Machine-learning estimates, not calculations

| compound | symmetry | system | theory | result |
|---|---|---|---|---|
| 2H-molybdenum disulfide | - | Hf–Ag defect pair (Hf(Mo)–Ag(Mo)) | ML-HSE06 hybrid DFT | E_bind (p-type limit, EF = Ev, energy cost of separating the pair) 0.53 eV |
| hexagonal gallium nitride | - | Fe–Cd defect pair (Fe(i)–Cd(Ga)) | ML-HSE06 hybrid DFT | E_bind (neutral defects, energy cost of separating the pair) 3.01 eV |
| 4H-SiC | P63mc | B on C's site next to Bi on Si's site | ML-HSE06 hybrid DFT | E_bind (B(C)[−] + Bi(Si)[+] ⇌ (B(C)-Bi(Si))[0], energy cost of separating the pair) 1.12 eV |
| zinc blende indium phosphide | F-43m, No. 216 | Zn–Y defect pair (Zn(In)–Y(In)) | surrogate HSE06 hybrid DFT | E_bind (neutral defects, energy cost of separating the pair) 0.02 eV |
| alpha-alumina | R-3c, No. 167 | Be–Ti defect pair (Be(i)–Ti(Al)) | surrogate HSE06 hybrid DFT | E_bind (p-type limit, EF = Ev, energy cost of separating the pair) -0.82 eV |
| diamond-cubic Ge | Fd-3m | Sn on Ge's site next to interstitial vanadium (V, which isn't a vacancy) | ML-predicted HSE06 hybrid DFT | E_bind (Sn(Ge)[0] + vanadium(i)[0] ⇌ (Sn(Ge)-vanadium(i))[0], energy cost of separating the pair) 0.08 eV |
| β-gallium oxide | C2/m, No. 12 | Li–C defect pair (Li(i)–C(i)) | ML-predicted HSE06 hybrid DFT | E_bind (C(i)[0] + Li(i)[+] ⇌ (C(i)-Li(i))[+], energy cost of separating the pair) 0.44 eV |
| baddeleyite-type hafnium oxide | - | Na–I defect pair (Na(i)–I(O)) | ML-predicted HSE06 hybrid DFT | E_bind (I(O)[−] + Na(i)[−] ⇌ (I(O)-Na(i))[2−], energy cost of separating the pair) 0.54 eV |
| c-indium oxide | - | Y–F defect pair (Y(In)–F(O)) | estimated HSE06 hybrid DFT | E_bind (F(O)[+] + Y(In)[0] ⇌ (F(O)-Y(In))[+], energy cost of separating the pair) 0.1 eV |
| wurtzite aluminum nitride | P6_3mc, No. 186 | vacancy–Mn defect pair (V(N)–Mn(Al)) | ML-predicted HSE06 hybrid DFT | E_bind (neutral defects, energy cost of separating the pair) 3.46 eV |
| HfZrO4 (HZO) | Pc, No. 7 | Zn–As defect pair (Zn(Zr)–As(O)), an ordered alloy | ML-HSE06 hybrid DFT | E_bind (As(O)[5+] + Zn(Zr)[2−] ⇌ (As(O)-Zn(Zr))[3+], energy cost of separating the pair) 3.9 eV |
| alpha-quartz silica | - | K–F defect pair (K(i)–F(O)) | ML-estimated HSE06 hybrid DFT | E_bind (F(O)[−] + K(i)[+] ⇌ (F(O)-K(i))[0], energy cost of separating the pair) 1.78 eV |
| wurtzite zinc oxide | - | interstitial vanadium complexed with interstitial N | ML-HSE06 hybrid DFT | E_bind (p-type limit, EF = Ev, energy cost of separating the pair) -0.58 eV |
| zircon (ZrSiO4) | - | Se–Be defect pair (Se(O)–Be(Zr)) | ML-predicted HSE06 hybrid DFT | E_bind (Be(Zr)[0] + Se(O)[2+] ⇌ (Be(Zr)-Se(O))[2+], energy cost of separating the pair) 3.65 eV |
| A-type lanthanum oxide | - | vacancy–W defect pair (V(La)–W(La)) | ML-estimated HSE06 hybrid DFT | E_bind (W(La)[2+] + V(La)[3−] ⇌ (W(La)-V(La))[−], energy cost of separating the pair) 1.16 eV |